Estimated by a model fitted to DFT

- polar orthorhombic hafnia-structured ZrO2(210) with a Fe(110) overlayer: ML-predicted r²SCAN+rVV10 (remark: this method failed a lab check: a work of adhesion's change between two substrates) work of separation 1.4 J/m²
- cubic HfO2(110)/tetragonal CdSnAs2(110): ML-predicted r²SCAN+rVV10 work of separation 0.9 J/m²
- P21/m Ta2Se3(10-1) on P4/mbm Hf3Ge2(100): ML-predicted r²SCAN+rVV10 work of separation 1.5 J/m²
- hcp Er(10-10)/B2 HoMg(110): ML-predicted r²SCAN+rVV10 work of separation 2 J/m²
- hexagonal Pd2Si(11-21)/orthorhombic BaGeO3(001): ML-predicted r²SCAN+rVV10 (remark: this method failed a lab check: work of separation) work of separation 1 J/m²
- B20 PdGa(110)/trigonal HfSe2(0001): ML-predicted r²SCAN+rVV10 (remark: this method failed a lab check: work of separation) work of separation 0.7 J/m²
- YVO4(100) with a Zr(0001) overlayer: ML-predicted r²SCAN+rVV10 (remark: this method failed a lab check: a work of adhesion's change between two substrates) work of separation 2.3 J/m²
- bcc W(100)/rhombohedral Y6WO12(01-12): ML-predicted r²SCAN+rVV10 (remark: this method failed a lab check: work of separation) work of separation 2.3 J/m²
- cubic RhSi(110)/cubic SrMg(110): ML-predicted r²SCAN+rVV10 work of separation 2.3 J/m²
- hexagonal TaSi2(10-11)/cubic LaH2(111): ML-predicted r²SCAN+rVV10 work of separation 2.2 J/m²
- cubic GaP(100)/tetragonal AlInP2(001) [zincblende (100)]: ML-predicted r²SCAN+rVV10 work of separation 2 J/m²
- Fm-3m NdS(100) on R-3m RbSmS2(11-20): ML-predicted r²SCAN+rVV10 (remark: this method failed a lab check: work of separation) work of separation 0.9 J/m²
- antiperovskite Ti3AlN(100)/cubic Ag2O(100): ML-predicted r²SCAN+rVV10 (remark: this method failed a lab check: work of separation) work of separation 4.4 J/m²
- cubic ZrRu(110)/tetragonal Hf2Si(211): ML-predicted r²SCAN+rVV10 work of separation 4 J/m²
- Cu(001) on LiYF4(101) (scheelite structure): ML-predicted r²SCAN+rVV10 (remark: this method failed a lab check: a work of adhesion's change between two substrates) work of separation 0.5 J/m²
- Cmcm HfSi2(021) on P63/mcm Hf5Al3N(10-10): ML-predicted r²SCAN+rVV10 work of separation 3.2 J/m²